Estimates, from a fitted model

Columns: ML-estimated elastic constant C33 [GPa]; ML-estimated Young's modulus [GPa]; ML-estimated atomic volume [Å³]; ML-estimated room-temperature thermal conductivity [W/(cm K)]
Cs3K0.01Na0.99Cr2O8, 52 35.3 19.2 0.013
Na2CdBr4, 34 21.4 29 0.0078
Ni0.98Fe0.02O2H2, 66 95 7.7 0.069
Cd12As3P14, 100 75 22 0.015
GdRhAl5, 200 164 18.0 0.33
GdNb2Rh6, 310 216 15.9 0.17
GdCo2Ge2N, 260 189 14.2 0.11
EuSi2Ru2, 150 168 17.4 0.18
NdEr3Si2Ru2, 150 111 21 0.051
NdMgFe, 78 53 23 0.048
AsGe3Li9O13, 140 102 10.6 0.043
SiHgO3, 130 83 13.3 0.035
Cu0.96Zn0.04HF, 78 49.6 10.1 0.019
B13O0.2N1.8, 370 440 7.1 0.54
Ga0.66Sc0.34N, 270 214 12.0 0.13
KCuS, 45 43.6 23 0.021
lithium hexaboride (LiB6), 300 312 8.0 0.48
KHgBrO4, 46 31.7 17.8 0.009
Mg0.063Zr0.063Al0.839In0.035N, 320 259 11.0 0.08
Cs3N, 24 10.2 44 0.0077
SrH0.75I0.25F, 58 66 17.8 0.018